1. Ni2Si on AlGaN2(000-1): ML-r²SCAN interfacial energy 2.22 J/m^2